EuNi2Sn6Ru4Pt7 in I-42m | ML-r2SCAN | interband ε2 (3 eV) 13.7
La7Ta14Ti3Re4C19 in P-3m1 | ML-r2SCAN | interband ε2 (3 eV) 14.2
GdYIr4 in F-43m | ML-r2SCAN | interband ε2 (3 eV) 14.5
ThMnSi2 in Cmcm | ML-r2SCAN | interband ε2 (3 eV) 14.9
ScRhCu2 in P3 | ML-r2SCAN | interband ε2 (3 eV) 17.0
BaPdTl2 in Cmcm | ML-r2SCAN | interband ε2 (3 eV) 11.0
IrPdP in Pnma | ML-r2SCAN | interband ε2 (3 eV) 14.4
Pd4Zn4Bi in I4/mmm | ML-r2SCAN | interband ε2 (3 eV) 9.8